# Estimates from a network trained on simulations (not simulated directly)

1. non-crystalline (Al2O3)0.81(P2O5)0.19: ML-r2SCAN+rVV10 (remark: a learned potential made the glass) E_form -3.04 eV/atom
2. amorphous Al38Hf33Si16Lu13 oxide: ML-r2SCAN+rVV10 (remark: a learned potential made the glass) E_form -3.42 eV/atom
3. non-crystalline Al86Se14 (at.%): ML-r2SCAN+rVV10 (remark: a learned potential made the glass) E_form -0.12 eV/atom
4. amorphous Al40Hf33Ca27 oxide: ML-r2SCAN+rVV10 (remark: a learned potential made the glass) E_form -3.46 eV/atom
5. amorphous Zr61Co30Al9: ML-DFT-r2SCAN (remark: a learned potential made the glass) E_form -0.12 eV/atom
6. non-crystalline Ag60S40 (at.%): ML-r2SCAN+rVV10 (remark: a learned potential made the glass) E_form -0.04 eV/atom
7. non-crystalline (SiO2)0.645(TiO2)0.204(B2O3)0.075(SrO)0.075: ML-r2SCAN+rVV10 (remark: a learned potential made the glass) E_form -3.00 eV/atom
8. non-crystalline Si0.61P0.39O0.878N0.878: ML-r2SCAN+rVV10 (remark: a learned potential made the glass) E_form -1.73 eV/atom
9. non-crystalline Hf0.91Al0.09O0.839N0.744: ML-r2SCAN+rVV10 (remark: a learned potential made the glass) E_form -2.71 eV/atom
10. non-crystalline (ZrO2)0.611(Al2O3)0.271(Nb2O5)0.118: ML-r2SCAN+rVV10 (remark: a learned potential made the glass) E_form -3.34 eV/atom
11. non-crystalline Sn54Ge4Te42 (at.%): ML-r2SCAN+rVV10 (remark: a learned potential made the glass) E_form -0.03 eV/atom
12. non-crystalline (Al2O3)0.504(SrO)0.301(SiO2)0.195: ML-r2SCAN+rVV10 (remark: a learned potential made the glass) E_form -3.23 eV/atom
13. a-Ta60Ga16Si19As5 (at.%): ML-r2SCAN+rVV10 (remark: a learned potential made the glass) E_form -0.22 eV/atom
14. amorphous Sb56Zn38In6 oxide: ML-r2SCAN+rVV10 (remark: a learned potential made the glass) E_form -1.59 eV/atom
15. non-crystalline C66H34 (1.737 g/cm3): ML-r2SCAN+rVV10 (remark: a learned potential made the glass) E_form 0.21 eV/atom
16. non-crystalline Si17B83 (at.%, 2.350 g/cm3): ML-r2SCAN+rVV10 (remark: a learned potential made the glass) E_form 0.26 eV/atom
17. non-crystalline Bi66B8N17H9 (at.%, 2.279 g/cm3): ML-r2SCAN+rVV10 (remark: a learned potential made the glass) E_form 0.01 eV/atom
18. non-crystalline (SnO2)0.484(SiO2)0.418(Al2O3)0.06(In2O3)0.038: ML-r2SCAN+rVV10 (remark: a learned potential made the glass) E_form -2.31 eV/atom
19. non-crystalline (Al2O3)0.379(BaO)0.621: ML-r2SCAN+rVV10 (remark: a learned potential made the glass) E_form -3.22 eV/atom
20. non-crystalline (SiO2)0.964(B2O3)0.036: ML-r2SCAN+rVV10 (remark: a learned potential made the glass) E_form -2.94 eV/atom
21. non-crystalline (B2O3)0.7(Ta2O5)0.3: ML-r2SCAN+rVV10 (remark: a learned potential made the glass) E_form -2.68 eV/atom
22. a-Co77Al16P7 (at.%): ML-DFT-r2SCAN (remark: a learned potential made the glass) E_form -0.09 eV/atom
23. amorphous Si54B31Ta15 oxide: ML-r2SCAN+rVV10 (remark: a learned potential made the glass) E_form -2.85 eV/atom
24. amorphous La55Zr20Mg13Sr12 oxynitride with 29% N: ML-r2SCAN+rVV10 (remark: a learned potential made the glass) E_form -2.86 eV/atom
25. amorphous P45Zr37Ge18 oxide: ML-r2SCAN+rVV10 (remark: a learned potential made the glass) E_form -2.77 eV/atom
26. a-Fe79Cr3Si8B10 (at.%): ML-DFT-r2SCAN (remark: a learned potential made the glass) E_form 0.04 eV/atom
27. non-crystalline (SiO2)0.615(TiO2)0.286(Nb2O5)0.099: ML-r2SCAN+rVV10 (remark: a learned potential made the glass) E_form -3.01 eV/atom
28. non-crystalline (SiO2)0.55(WO3)0.27(CaO)0.18: ML-r2SCAN+rVV10 (remark: a learned potential made the glass) E_form -2.77 eV/atom
29. amorphous Zn58Ga22Si20 oxide: ML-r2SCAN+rVV10 (remark: a learned potential made the glass) E_form -2.03 eV/atom
30. non-crystalline (TeO2)0.88(TiO2)0.12: ML-r2SCAN+rVV10 (remark: a learned potential made the glass) E_form -1.33 eV/atom
31. amorphous Ta69Pb20La11 oxide: ML-r2SCAN+rVV10 (remark: a learned potential made the glass) E_form -2.91 eV/atom
32. amorphous Ge23P25Se52: ML-r2SCAN+rVV10 (remark: a learned potential made the glass) E_form -0.08 eV/atom